ML-r²SCAN predicts that RbNa2AuO2 in Pnnm, #58 has a conduction-band effective mass of 1.15 m₀.
ML-r²SCAN predicts that magnesium silicon nitride in Pna21, #33 (at 300 K) has an isotopically pure lattice thermal conductivity of 61 W/(m·K).
ML-r²SCAN predicts that the (102) surface of MgTa3Ru4 in Pmmm has a surface energy σ of 2.57 J m⁻².
ML-r²SCAN predicts that amorphous SiO2/HfO2 with a mixed-oxide dipole layer (50% Be, 50% Nb) (remark: a learned potential made the glass; this method failed a lab check; the HfO2 is largely crystalline) has a Vth change of -0.029 V.